Values estimated by a neural network (not simulated directly):

* R-3m Ba3V2O8(0001) covered by Pm-3m MgAg(100): ML-r2SCAN+rVV10 with HSE06 band edges (remark: this method failed a lab check) Schottky barrier to the conduction band 0.6 eV
* Al0.125Ga0.875N/In0.3125Al0.6875N on In0.25Ga0.75N(10−10): ML-HSE06 with spin–orbit coupling (remark: this method failed a lab check) hole barrier from the first layer into the second layer 0.1 eV
* As4Ca2Cd3K8P2 (P-1, triclinic): ML-r2SCAN+rVV10 electron band mass 0.21 m_e
* BGaInLuS3Se3 (R-3, rhombohedral): ML-r2SCAN+rVV10 hole effective mass mh* 1.8 m_e
* Cs3K3Cd6Bi4Sb8 (Pc): ML-r2SCAN meta-GGA ΔEf -0.4 eV/atom
* Ba3PSb2 (P-62m, hexagonal): ML-r2SCAN+rVV10 (remark: without LO-TO splitting) highest-frequency Γ mode without LO–TO splitting 321 cm⁻¹
* O7Sn2Ti2 (C2/m, monoclinic), N substitutional on O (N_O): ML-HSE06 hybrid DFT (remark: further charges may be stable) trap level Et − Ev (0/-) 0.8 eV
* 73ZnO-27HfO2 glass (mol%): ML-r2SCAN+rVV10 (remark: a learned potential made the glass) volumetric mass density 6.9 g/cm3
* Na2AgCuO2 (P42/mnm): ML-r2SCAN meta-GGA hole effective mass mh* 4 m_e
* BiGaO3/PbTiO3 on PbTiO3(001): an ML model of a dielectric-dependent hybrid with spin–orbit coupling (remark: this method failed a lab check) electron barrier from the first layer into the second layer -0.5 eV
* Al7Co5Ge9Y14 (Amm2, orthorhombic): ML-r2SCAN meta-GGA free-carrier plasma frequency 1.5 eV
* Bi3InS6 (R-3c, rhombohedral): ML-r2SCAN and r2SCAN+rVV10 electronic contribution to the dielectric constant 11
* Fm-3m Al(100)/P-3m1 MgI2(0001) stack: ML-r2SCAN+rVV10 (remark: this method failed a lab check) work per unit area to separate the interface into two free surfaces 0.2 J/m²
* C11H18Cl3N2NbO2 (P-1, triclinic): ML-r2SCAN+rVV10 hole effective mass mh* 11 m_e
* P-1 HfZrO4(001) [baddeleyite (001)] on P3221 SiO2(01-11): ML-r2SCAN+rVV10 with HSE06 band edges hole barrier from the film into the substrate 0.8 eV
* ClCsF3Sb (I-42m, tetragonal), neutral F-site vacancy (V_F), under fluorine-rich conditions: ML-r2SCAN meta-GGA E_f 4.5 eV
* CaBi2 contact to Si(110), with Te segregation: ML-r2SCAN with HSE06 band edges (remark: this method failed a lab check) Schottky barrier to the conduction band 0.6 eV
* Cr4NbSn (F-43m, cubic), Nb–Sn antisite pair, charge: 0: ML-r2SCAN meta-GGA E_f (close antisite pair) 0.6 eV
* amorphous Zr65Sc35 oxynitride with 28% N: ML-r2SCAN+rVV10 (remark: a learned potential made the glass) volumetric mass density 5.0 g/cm3
* 1L-Bi2Te3 on a Pb(110) electrode: ML-r2SCAN+rVV10 with HSE06 band edges (remark: this method failed a lab check) Schottky barrier to the conduction band -0.8 eV
* O37SeSr4Ta12 (C2/m, monoclinic), neutral Sr-site vacancy (V_Sr), under strontium-rich conditions: ML-r2SCAN meta-GGA E_f 10.9 eV
* Ge9N3O3Ti17V (R3, rhombohedral): ML-PBEsol with spin–orbit coupling intrinsic resistivity at 300 K 114 uOhm cm
* SbTeS4 (P2/c): ML-r2SCAN+rVV10 free-carrier plasma frequency 2.0 eV
* Al0.25Ga0.75Sb/GaAs0.1875Sb0.8125 on InAs(001): ML-HSE06 with spin–orbit coupling (remark: this method failed a lab check) electron barrier from the first layer into the second layer -0.4 eV